Calculated results with some random noise added

{"formula": "zinc blende BN", "sg": "F-43m", "case": "migration of the Mg_{B}–V_{B} pair, q = -4", "xc": "approximate DFT-r2SCAN", "remark": "The guest and the vacancy have formal charges of one sign, so they may repel, and be kept together only by the definition", "Em (3D) [eV]": 3.36}
{"formula": "monoclinic ZrO2", "sg": "P21/c", "case": "pair made of a Sr atom occupying a Zr lattice site and a Cl atom occupying an O lattice site", "xc": "approximate DFT-HSE06", "(-1/-2) CTL below the CBM [eV]": 0.51}
{"formula": "rutile SnO2", "case": "pair made of a Zn atom occupying a Sn lattice site and a Sb atom occupying a Sn lattice site", "xc": "approximate DFT-HSE06", "(+1/0) CTL above the VBM [eV]": -0.21}
{"formula": "α-quartz SiO2", "sg": "P3221", "case": "pair made of a missing O atom and a Hf atom occupying a Si lattice site", "xc": "approximate DFT-HSE06", "remark": "at or just beyond a band edge in HSE06", "(-1/-2) CTL above the VBM [eV]": 8.11}
{"formula": "tetragonal ZrSiO4", "sg": "I41/amd", "case": "pair made of a missing O atom and an Al atom occupying a Si lattice site", "xc": "approximate DFT-HSE06", "pairing energy (energy cost of separating the pair) for (Al_{Si}–V_{O}) (q = +1) formed from Al_{Si} (q = -1) + V_{O} (q = +2) [eV]": 0.57}
{"formula": "wurtzite GaN", "sg": "P63mc", "case": "Mg on Ga's site next to Mn on Ga's site", "xc": "approximate DFT-HSE06", "pairing energy (energy cost of separating the pair) for Fermi level in the middle of the gap [eV]": -0.27}
{"formula": "rhombohedral LaAlO3", "sg": "R-3c", "case": "pair made of a N atom occupying an O lattice site and a Mg atom occupying an Al lattice site", "xc": "approximate DFT-HSE06", "pairing energy (energy cost of separating the pair) for (Mg_{Al}–N_{O}) (q = +4) formed from Mg_{Al} (q = 0) + N_{O} (q = +4) [eV]": 1.28}
{"formula": "cubic CaF2", "sg": "Fm-3m", "case": "fluorine–calcium divacancy", "xc": "approximate DFT-HSE06", "pairing energy (energy cost of separating the pair) for (V_{Ca}–V_{F}) (q = -2) formed from V_{Ca} (q = -2) + V_{F} (q = 0) [eV]": 0.17}
{"formula": "cubic diamond (C)", "case": "pair made of substitutional S and substitutional Ge", "xc": "approximate DFT-HSE06", "pairing energy (energy cost of separating the pair) for (Ge_{C}–S_{C}) (q = +1) formed from Ge_{C} (q = 0) + S_{C} (q = +1) [eV]": -0.94}
{"formula": "diamond cubic Si", "sg": "Fd-3m", "case": "Sn on Si's site next to Zn on Si's site", "xc": "approximate DFT-HSE06", "(0/-1) CTL above the VBM [eV]": 0.66}
{"formula": "monoclinic InGaZnO4", "sg": "P2/m", "case": "pair made of a missing In atom and an Al atom occupying a Zn lattice site, an ordered alloy", "xc": "approximate DFT-HSE06", "remark": "Al_Zn–v_In(+1) can rearrange into a lower defect; the host may rearrange around Al_Zn–v_In(+1); Al_Zn–v_In can rearrange into a lower defect; the host may rearrange around v_In(0)", "pairing energy (energy cost of separating the pair) for (Al_{Zn}–V_{In}) (q = +1) formed from Al_{Zn} (q = +1) + V_{In} (q = 0) [eV]": 0.2}
{"formula": "wurtzite AlN", "sg": "P63mc", "case": "Ga on Al's site next to Hf on Al's site", "xc": "approximate DFT-HSE06", "pairing energy (energy cost of separating the pair) for neutral defects [eV]": 0.08}
{"formula": "zinc blende GaAs", "case": "pair made of a missing As atom and a Si atom occupying a Ga lattice site", "xc": "approximate DFT-HSE06", "remark": "Si_Ga–v_As(-1) can rearrange into a lower defect; Si_Ga–v_As can rearrange into a lower defect; v_As can rearrange into a lower defect", "pairing energy (energy cost of separating the pair) for Fermi level at the conduction band minimum [eV]": 0.41}
{"formula": "4H-SiC", "sg": "P63mc", "case": "P on Si's site next to interstitial N", "xc": "approximate DFT-HSE06", "remark": "N_i can rearrange into a lower defect", "pairing energy (energy cost of separating the pair) for neutral defects [eV]": 1.81}
{"formula": "cubic Y2O3", "case": "yttrium–oxygen divacancy", "xc": "approximate DFT-HSE06", "remark": "the host may rearrange around v_O–v_Y(+2)", "pairing energy (energy cost of separating the pair) for (V_{O}–V_{Y}) (q = +2) formed from V_{O} (q = +2) + V_{Y} (q = 0) [eV]": 1.83}
{"formula": "diamond-cubic Ge", "case": "pair made of interstitial Li and substitutional C", "xc": "approximate DFT-HSE06", "pairing energy (energy cost of separating the pair) for (C_{Ge}–Li_{i}) (q = +1) formed from C_{Ge} (q = 0) + Li_{i} (q = +1) [eV]": -1.06}
{"formula": "A-La2O3", "case": "missing La atom", "xc": "approximate DFT-HSE06", "remark": "the host may rearrange around v_La(-1)", "(-1/-3) CTL above the VBM [eV]": 1.41}
{"formula": "β-Si3N4", "case": "pair made of a Ge atom occupying a Si lattice site and a C atom occupying a N lattice site", "xc": "approximate DFT-HSE06", "pairing energy (energy cost of separating the pair) for (C_{N}–Ge_{Si}) (q = -1) formed from C_{N} (q = -1) + Ge_{Si} (q = 0) [eV]": 0.08}
{"formula": "wurtzite ZnO", "sg": "P63mc", "case": "Mg_{i} migration, q = +2", "xc": "approximate DFT-r2SCAN", "migration barrier within the (0 0 1) plane [eV]": 0.98}
{"formula": "theta-Al2O3", "sg": "C2/m", "case": "Hf on Al's site next to a vacancy of Al", "xc": "approximate DFT-HSE06", "remark": "v_Al(-3) may not be converged", "pairing energy (energy cost of separating the pair) for Fermi level at the conduction band minimum [eV]": -0.13}
{"formula": "periclase (MgO)", "case": "pair made of a missing O atom and a N atom occupying an O lattice site", "xc": "approximate DFT-HSE06", "pairing energy (energy cost of separating the pair) for (N_{O}–V_{O}) (q = +2) formed from N_{O} (q = 0) + V_{O} (q = +2) [eV]": 0.14}
{"formula": "o-HfO2", "sg": "Pca21", "case": "pair made of a Zr atom occupying a Hf lattice site and a F atom occupying an O lattice site", "xc": "approximate DFT-HSE06", "pairing energy (energy cost of separating the pair) for (F_{O}–Zr_{Hf}) (q = 0) formed from F_{O} (q = 0) + Zr_{Hf} (q = 0) [eV]": 0.28}
{"formula": "zinc blende InP", "sg": "F-43m", "case": "pair made of an O atom occupying a P lattice site and a Mg atom occupying an In lattice site", "xc": "approximate DFT-HSE06", "pairing energy (energy cost of separating the pair) for neutral defects [eV]": 2.25}
{"formula": "HfZrO4", "sg": "Pc", "case": "C on O's site next to F on O's site, an ordered alloy", "xc": "approximate DFT-HSE06", "remark": "the host may rearrange around C_O–F_O(+5); the host may rearrange around C_O(+4)", "pairing energy (energy cost of separating the pair) for (C_{O}–F_{O}) (q = +5) formed from C_{O} (q = +4) + F_{O} (q = +1) [eV]": -0.05}